Estimated by a model fitted to DFT

lanthanum (001) bonded to niobium nitride (001) by estimated r2SCAN+rVV10 (remark: this method has passed no lab check, and failed one on pairs that react) → work of separation 1.98 J m⁻²
P6<sub>3</sub>/mmc hafnium (0001) with a P6<sub>3</sub>/mmc strontium (10-10) overlayer by estimated r2SCAN+rVV10 → work of separation 1.75 J m⁻²
P-3m1 hafnium ditelluride (0001) with a Pm-3m TiRu (100) overlayer by estimated r2SCAN+rVV10 → work of separation 1.67 J m⁻²
P-4m2 AlInP<sub>2</sub> (001) [zincblende (100)] with a Pm-3m LaCd (100) overlayer by estimated r2SCAN+rVV10 (remark: this method failed a lab check: work of separation) → work of separation 2.38 J m⁻²
P-3m1 calcium iodide (0001) with a P6/mmm zirconium diboride (0001) overlayer by estimated r2SCAN+rVV10 (remark: this method failed a lab check: work of separation) → work of separation 0.32 J m⁻²
Pm-3m K3AuO(110) on P21/m ZrS3(001) by estimated r2SCAN+rVV10 → work of separation 0.5 J m⁻²
Pnma Ni3B(001) on Fm-3m Pt(111) by estimated r2SCAN+rVV10 → work of separation 4.69 J m⁻²
P-62m palladium silicide (10-10) with a Pnma Pt<sub>3</sub>Ge<sub>2</sub> (001) overlayer by estimated r2SCAN+rVV10 → work of separation 2.61 J m⁻²
I4<sub>1</sub>/amd tin (110) with a P-6m2 tungsten carbide (10-10) overlayer by estimated r2SCAN+rVV10 → work of separation 2.12 J m⁻²
P4/mmm BaNb7O9(001) on R-3m LiPb(11-20) by estimated r2SCAN+rVV10 → work of separation 1.03 J m⁻²
Pm-3m MgPd (111) with a P6<sub>3</sub>/mmc niobium diselenide (0001) overlayer by estimated r2SCAN+rVV10 → work of separation 1.5 J m⁻²
Fm-3m platinum (100) with an I4/mmm hafnium dihydride (112) overlayer by estimated r2SCAN+rVV10 → work of separation 4.37 J m⁻²
Pnma beryllium aluminate (100) with an I4/mcm dizirconium silicide (101) overlayer by estimated r2SCAN+rVV10 (remark: this method failed a lab check: work of separation) → work of separation 2.43 J m⁻²
P4/mmm TiAlN2(001) [rock salt (100)] on Fm-3m Co2FeAl(100) by estimated r2SCAN+rVV10 → work of separation 5.07 J m⁻²
I-42d copper indium sulfide (110) with a P-3m1 nickel ditelluride (0001) overlayer by estimated r2SCAN+rVV10 (remark: this method failed a lab check: work of separation) → work of separation 0.43 J m⁻²
Pcca BiGaO<sub>3</sub> (001) with a P6<sub>3</sub>/m Nb<sub>3</sub>Se<sub>4</sub> (10-10) overlayer by estimated r2SCAN+rVV10 (remark: this method failed a lab check: work of separation) → work of separation 0.96 J m⁻²
Pmn2<sub>1</sub> silver thiophosphate (100) with a P6<sub>3</sub>/mmc cobalt (0001) overlayer by estimated r2SCAN+rVV10 (remark: this method failed a lab check: work of separation) → work of separation 1.9 J m⁻²
F-43m boron arsenide (111)B with a Fm-3m calcium fluoride (111) overlayer by estimated r2SCAN+rVV10 → work of separation 0.87 J m⁻²
Im-3m W(110) on P6/mmm ThNi2(0001) by estimated r2SCAN+rVV10 → work of separation 4.87 J m⁻²
P6<sub>3</sub>/mmc Al<sub>5</sub>C<sub>3</sub>N (0001) with a P6<sub>3</sub>/mmc zinc (0001) overlayer by estimated r2SCAN+rVV10 (remark: this method failed a lab check: work of separation) → work of separation 0.95 J m⁻²
Pm-3m thallium bromide (100) with a Pnma SRO (010) overlayer by estimated r2SCAN+rVV10 (remark: this method failed a lab check: work of separation) → work of separation 0.76 J m⁻²
Fd-3m PrPt<sub>2</sub> (100) with a Fm-3m diiridium phosphide (100) overlayer by estimated r2SCAN+rVV10 → work of separation 4.29 J m⁻²
P-3m1 CaMg<sub>2</sub>Bi<sub>2</sub> (0001) with a Pnnm chromium tetraboride (001) overlayer by estimated r2SCAN+rVV10 (remark: this method failed a lab check: work of separation) → work of separation 1.6 J m⁻²
P6<sub>3</sub>/mmc technetium (0001) with a C2/c Cu<sub>6</sub>Sn<sub>5</sub> (100) overlayer by estimated r2SCAN+rVV10 → work of separation 3.14 J m⁻²
Rh(111) on WB(110) (α-MoB structure) by estimated r2SCAN+rVV10 (remark: this method has passed no lab check, and failed one on pairs that react) → work of separation 4.67 J m⁻²
P6<sub>3</sub>/mmc Ru<sub>2</sub>B<sub>3</sub> (10-10) with a Fm-3m dysprosium dihydride (110) overlayer by estimated r2SCAN+rVV10 → work of separation 2.35 J m⁻²
I4<sub>1</sub>/amd titanium dioxide (112) with a Fm-3m lanthanum dihydride (110) overlayer by estimated r2SCAN+rVV10 (remark: this method failed a lab check: work of separation) → work of separation 1.33 J m⁻²
V(110) on TiSi-ended Ti5Si3(0001) (Mn5Si3 structure) by estimated r2SCAN+rVV10 (remark: this method has passed no lab check, and failed one on pairs that react) → work of separation 4.47 J m⁻²
R-3m strontium nitride bromide (10-14) with an Im-3m niobium (110) overlayer by estimated r2SCAN+rVV10 (remark: this method failed a lab check: work of separation) → work of separation 1.24 J m⁻²
I-42d CuAlS2(110) on R-3m Sb2Te2Se(0001) by estimated r2SCAN+rVV10 → work of separation 0.28 J m⁻²
P21/m TaSe3(10-2) on Fm-3m Cu(100) by estimated r2SCAN+rVV10 → work of separation 1.42 J m⁻²
Fm-3m scandium arsenide (100) with an I4/mmm TaNi<sub>2</sub> (110) overlayer by estimated r2SCAN+rVV10 → work of separation 2.7 J m⁻²